Estimates, from a fitted model

For each compound: ML-estimated Debye temperature θ_D [K]; ML-estimated total thermal conductivity [W/(m K)]; ML-estimated modulus of compression [GPa]; ML-estimated highest optical phonon frequency [wavenumbers]
DyPtPb₃: 150, 13, 74, 159
LaPt₂O₂C (I4/mmm, #139): 270, 3.5, 135, 1386
PH₃: 230, 5.7, 4.73, 2844
MgNiP: 430, 16, 112, 379
LuSnIn: 210, 20, 63, 163
Cr₃Te₃.₇₆O₀.₂₄: 200, 1.8, 43.7, 303
LaCr4Si8: 600, 5.7, 140, 468
Ba3Ru2O7: 350, 2.3, 130, 655
CdTa₃P: 270, 9, 178, 404
Zr₁.₅Hf₀.₅Cu: 290, 23, 111, 211
Al₂Cr: 520, 13, 110, 372
Nb₃Os₀.₈Co₀.₂: 380, 19, 237, 295
EuSb₈Pt₂: 200, 3.9, 76, 193
V₀.₆Co₀.₄C₀.₈₇: 710, 23, 269, 793
GaGeSe: 230, 11, 37.5, 316
AgIr₂Te₃.₆₆S₀.₃₄: 150, 2.9, 83, 263
Se₄SiTi: 220, 1.5, 30.7, 505
Pb1.9Bi0.1Pd: 160, 15, 74, 142
Ti0.9Ge0.1O2: 670, 4.1, 197, 850
CuSbSeO (P4/nmm, #129): 270, 1.2, 79, 432
Ir0.116Fe0.464Rh0.36Se2: 310, 2.7, 104, 290
CuIr₂Te₃.₉S₀.₁ (P3̄m1, #164): 160, 4.6, 75, 240
SnPt2F: 190, 34, 148, 288
Sr₃FePdO₆: 390, 2.1, 130, 614